Estimates from a network trained on simulations for real and hypothetical materials (not calculations)

Calculations on amorphous Ti22.6Al16.3O44N17.1 with ML-r2SCAN with HSE06's shift (remark: a learned potential made the glass; this method failed a lab check) yield an estimated Tauc gap of 3.41 eV.
With ML-r2SCAN with HSE06's shift, we obtain for amorphous indium-silicon-selenium (9 at.% In, 30 at.% Si and 61 at.% Se) (remark: a learned potential made the glass; this method failed a lab check) an estimated Tauc gap of 2.26 eV.
Calculations on amorphous Sr30.1La11.8Ba5.2O52.9 with ML-r2SCAN with HSE06's shift (remark: a learned potential made the glass; this method failed a lab check) yield an estimated Tauc gap of 3.93 eV.
Calculations on amorphous Zr54Al36Si10 oxide with ML-r2SCAN with HSE06's shift (remark: a learned potential made the glass; this method failed a lab check) yield an estimated Tauc gap of 5.36 eV.
Calculations on amorphous Si27.3Sr6.6B4.6Al2.9O31.1N27.6 with ML-r2SCAN with HSE06's shift (remark: a learned potential made the glass; this method failed a lab check) yield an estimated Tauc gap of 5.03 eV.
With ML-r2SCAN with HSE06's shift, we obtain for amorphous S6Si6Te68Se20 (remark: a learned potential made the glass; this method failed a lab check) an estimated Tauc gap of 0.65 eV.
Calculations on amorphous Te27Ba9.5O63.5 with ML-r2SCAN with HSE06's shift (remark: a learned potential made the glass; this method failed a lab check) yield an estimated Tauc gap of 3.74 eV.
With ML-r2SCAN with HSE06's shift, we obtain for amorphous La17.8Ti14.2Zr4.4O63.7 (remark: a learned potential made the glass; this method failed a lab check) an estimated Tauc gap of 4.60 eV.
Calculations on amorphous Si44N27P26Ba3 oxide with ML-r2SCAN with HSE06's shift (remark: a learned potential made the glass; this method failed a lab check) yield an estimated Tauc gap of 4.97 eV.
Calculations on amorphous Si19.1B7.4La5Zr3.9O64.6 with ML-r2SCAN with HSE06's shift (remark: a learned potential made the glass; this method failed a lab check) yield an estimated Tauc gap of 6.11 eV.
Calculations on amorphous Si20.3Zr10.2In3.4O66.1 with ML-r2SCAN with HSE06's shift (remark: a learned potential made the glass; this method failed a lab check) yield an estimated Tauc gap of 5.60 eV.
With ML-r2SCAN with HSE06's shift, we obtain for amorphous germanium-silicon-selenium (58 at.% Ge, 13 at.% Si and 29 at.% Se) (remark: a learned potential made the glass; this method failed a lab check) an estimated Tauc gap of 0.70 eV.
With ML-r2SCAN with HSE06's shift, we obtain for amorphous Zr/Sc-doped Ta2O5 (20 cation % Zr and 4 cation % Sc) (remark: a learned potential made the glass; this method failed a lab check) an estimated Tauc gap of 4.71 eV.
Calculations on amorphous Al72La14Ti14 oxide with ML-r2SCAN with HSE06's shift (remark: a learned potential made the glass; this method failed a lab check) yield an estimated Tauc gap of 4.55 eV.
With ML-r2SCAN with HSE06's shift, we obtain for amorphous Ga28Zn7.9W3.6O60.6 (remark: a learned potential made the glass; this method failed a lab check) an estimated Tauc gap of 3.76 eV.
With ML-r2SCAN with HSE06's shift, we obtain for amorphous Hf/Mg-doped La2O3 (11 cation % Hf and 9 cation % Mg) (remark: a learned potential made the glass; this method failed a lab check) an estimated Tauc gap of 5.01 eV.
Calculations on amorphous silicon-tellurium-sulfur (30 at.% Si, 47 at.% Te and 23 at.% S) with ML-r2SCAN with HSE06's shift (remark: a learned potential made the glass; this method failed a lab check) yield an estimated Tauc gap of 1.29 eV.
With ML-r2SCAN with HSE06's shift, we obtain for amorphous Si75Co25 oxide (remark: a learned potential made the glass; this method failed a lab check) an estimated Tauc gap of 4.76 eV.
With ML-r2SCAN with HSE06's shift, we obtain for amorphous Ga64Zn18In18 oxide (remark: a learned potential made the glass; this method failed a lab check) an estimated Tauc gap of 2.77 eV.
Calculations on amorphous P19.9Hf13.8O43.7N22.5 with ML-r2SCAN with HSE06's shift (remark: a learned potential made the glass; this method failed a lab check) yield an estimated Tauc gap of 4.41 eV.
With ML-r2SCAN with HSE06's shift, we obtain for amorphous Bi72Ta16W12 oxide (remark: a learned potential made the glass; this method failed a lab check) an estimated Tauc gap of 3.50 eV.
With ML-r2SCAN with HSE06's shift, we obtain for amorphous Mg26.2Al23.2O29.9N20.8 (remark: a learned potential made the glass; this method failed a lab check) an estimated Tauc gap of 3.47 eV.
With ML-r2SCAN with HSE06's shift, we obtain for amorphous Ti-doped In2O3 (23 cation % Ti) (remark: a learned potential made the glass; this method failed a lab check) an estimated Tauc gap of 2.95 eV.
With ML-r2SCAN with HSE06's shift, we obtain for amorphous Ti/La-doped SiO2 (13 cation % Ti and 5 cation % La) (remark: a learned potential made the glass; this method failed a lab check) an estimated Tauc gap of 4.92 eV.